* RbTaNb2O8 (P1): ML-r²SCAN+rVV10 bulk modulus 109 GPa
* ScCoAl2 (Cmcm), Al and Co on each other's sites, charge: 0: ML-r²SCAN energy to exchange two nearby atoms 1.32 eV
* Sr4Zr7Mn7O32 (R-3), (0001) surface, from the bulk band edges: ML-HSE06 ionization energy 7.06 eV
* indium(001) (I4/mmm)/lithium antimonide (100) (Fm-3m) junction, lattice match 2: ML-r²SCAN+rVV10 (remark: this method failed a lab check) work of separation 0.89 J/m²
* I41/a SrWO4(001) on P21/c TaON(111), fit 2: ML-r²SCAN+rVV10 with HSE06 band edges valence offset (film less substrate) -2.10 eV
* β-Al1.25In0.25Ga0.5O3–β-(Al0.375Ga0.625)2O3 heterointerface (substrate: β-In0.25Ga1.75O3(001)): an ML model of a dielectric-dependent hybrid + SOC (remark: this method failed a lab check) hole barrier from the first layer into the second -0.17 eV
* a-Se-As-Ag (42 at.% As and 9 at.% Ag, balance Se): ML-r²SCAN+rVV10 (remark: a learned potential made the glass) formation energy -0.01 eV/atom
* CaGa2As2 (R-3m): ML-r²SCAN bulk modulus 62 GPa
* amorphous Ge14As27S59: ML-r²SCAN+D3 (remark: a learned potential made the glass) formation energy -0.14 eV/atom
* La2Zr2C3O (C2/m): ML-r²SCAN bulk modulus 149 GPa
* AlFe5Si12Rh2 (Fm-3m), (111) facet: ML-r²SCAN adsorption energy of NH3 by r2SCAN -1.21 eV
* MgCuNi2Pd9Se2 (Fddd): ML-PBEsol shear modulus 43.8 GPa